Estimates from a network trained on simulations for materials that may not exist (not first-principles results).

Calculations on AlMo4V5 [P4/mmm, tetragonal] with ML-DFT-r2SCAN yield an interband ε2 (2 eV) of 28.0. Calculations on Zn6Rh7Ta4 [Im-3m, cubic] with ML-DFT-r2SCAN yield an interband ε2 (2 eV) of 26.9. Calculations on CdMn2 [I4/mmm, tetragonal] with ML-DFT-r2SCAN yield an interband ε2 (2 eV) of 16.8. With ML-DFT-r2SCAN, we obtain for AlW2Mg4Si [P-6m2, hexagonal] an interband ε2 (2 eV) of 17.5. Calculations on Ni9Fe3Ga4In6Mg [Cmc2_1, orthorhombic] with ML-DFT-r2SCAN yield an interband ε2 (2 eV) of 17.3. With ML-DFT-r2SCAN, we obtain for Ag4SF2 [C2/m, monoclinic] an interband ε2 (2 eV) of 4.20. Calculations on CdNi4Lu [F-43m, cubic] with ML-DFT-r2SCAN yield an interband ε2 (2 eV) of 16.7. Calculations on Ti31S32 [Cm, monoclinic] with ML-DFT-r2SCAN yield an interband ε2 (2 eV) of 16.3. Calculations on Au6AgSc [C2/m, monoclinic] with ML-DFT-r2SCAN yield an interband ε2 (2 eV) of 14.1. With ML-DFT-r2SCAN, we obtain for ZnCuPdLa [R3m, rhombohedral] an interband ε2 (2 eV) of 10.5. Calculations on Hf4VIr3 [I4/mmm] with ML-DFT-r2SCAN yield an interband ε2 (2 eV) of 24.7. Calculations on Ir3Er2Si [R-3m, rhombohedral] with ML-DFT-r2SCAN yield an interband ε2 (2 eV) of 20.8.